Estimates from a network trained on simulations for real and hypothetical materials

| Compound | Symmetry | Case | Method | E_vac − E_VBM [eV] |
|---|---|---|---|---|
| CsMg3P3Zn | Pmm2 | (010) facet, from the bulk band edges | ML-HSE06 | 3.3 |